Estimates for ideal, clean interfaces

estimated r2SCAN+rVV10 predicts that CrO2(100) (P42/mnm) on a GeSb2Te4(0001) (R-3m) substrate (remark: this method failed a lab check: work of separation) has an ideal work of separation (W_sep) of 0.59 J m⁻². estimated r2SCAN+rVV10 gives YMg(110) (Pm-3m) on a Ga(001) (Cmce) substrate an ideal work of separation (W_sep) of 2.25 J m⁻². estimated r2SCAN+rVV10 gives Fd-3m HfMo2(111) on Pm-3m HoTl(110) an ideal work of separation (W_sep) of 3.39 J m⁻². estimated r2SCAN+rVV10 gives Re(0001) (P63/mmc) on a TiAl(101) (P4/mmm) substrate an ideal work of separation (W_sep) of 5.29 J m⁻².